Crystal, Space group, Method, ρ × λ (worst axis) [×10⁻¹⁶ Ω m²]
Sc6NiBi2, P-62m, ML-r2SCAN meta-GGA, 54
Th2Co15Ga2, R-3m, ML-r2SCAN meta-GGA, 21